Task: estimate the ML-r2SCAN+rVV10 result for Si₁₄H₁₅VO₂ in R3̄.
Answer: calculated density 1.6 g cm⁻³